# Properties predicted by machine learning for real and hypothetical materials (not calculations)

ML-r2SCAN meta-GGA gives a (100)-oriented surface of Ni$_{3}$MoO$_{6}$ (space group P2$_{1}$/c, no. 14) a surface energy γ of 1.0 J/m^2.

ML-r2SCAN meta-GGA gives a (0001)-oriented surface of Fe$_{2}$Zn$_{3}$As (space group R$\bar{3}$m, no. 166) a surface energy γ of 0.8 J/m^2.

ML-r²SCAN+rVV10 gives a (112)-oriented surface of Rb$_{2}$ZnCl$_{4}$ (space group I4/mmm, no. 139) a surface energy γ of 0.2 J/m^2.

ML-r2SCAN meta-GGA predicts that the (21-30) surface of HoInO3 (space group P63cm) has a surface energy γ of 1.2 J/m^2.

ML-r2SCAN meta-GGA gives a (112)-oriented surface of La$_{2}$Pd$_{5}$Si$_{2}$ (space group P4/mmm, no. 123) a surface energy γ of 1.2 J/m^2.

ML-r²SCAN+rVV10 predicts that a (100)-oriented surface of B$_{4}$Bi$_{3}$N (space group P$\bar{4}$3m, no. 215) has a surface energy γ of 0.4 J/m^2.

ML-r2SCAN meta-GGA predicts that the (010) surface of La5CoSb2 (space group Pbam) has a surface energy γ of 0.8 J/m^2.

ML-r2SCAN meta-GGA gives a (012)-oriented surface of Ca$_{2}$Al$_{3}$B (space group Pmm2, no. 25) a surface energy γ of 1.0 J/m^2.

ML-r2SCAN meta-GGA predicts that a (100)-oriented surface of Be$_{4}$AlSbSe$_{4}$ (space group Cmc2$_{1}$, no. 36) has a surface energy γ of 0.4 J/m^2.

ML-r²SCAN+rVV10 gives a (012)-oriented surface of KHg$_{2}$Zn$_{2}$Sb$_{3}$ (space group Pmmm, no. 47) a surface energy γ of 0.4 J/m^2.

ML-r²SCAN+U predicts that a (101)-oriented surface of NiIn$_{2}$O$_{4}$ (space group I4$_{1}$/amd, no. 141) has a surface energy γ of 1.3 J/m^2.

ML-DFT (PBEsol) predicts that a (001)-oriented surface of Fe$_{9}$Ni$_{3}$C$_{8}$ (space group P2/m, no. 10) has a surface energy γ of 2.0 J/m^2.